Estimated by a model fitted to DFT

GaN, complex formed by a Sn substitutional on Ga and a Be interstitial
functional: surrogate HSE06
remark: shallow levels aren't counted
transition level ε(3+/+) measured from the VBM: 2.64 eV

rutile SnO2, complex formed by a C substitutional on O and a K substitutional on Sn
functional: estimated HSE06
remark: shallow levels aren't counted
transition level ε(3+/2+) measured from the VBM: 1.7 eV

α-Al2O3 in R-3c, complex formed by a S substitutional on O and a H interstitial
functional: surrogate HSE06
remark: shallow levels aren't counted
transition level ε(3+/+) measured from the VBM: 1.11 eV

anatase TiO2 in I4_1/amd, complex formed by a Ga substitutional on Ti and a Se substitutional on O
functional: estimated HSE06
remark: shallow levels aren't counted
transition level ε(3+/+) measured from the VBM: 1.77 eV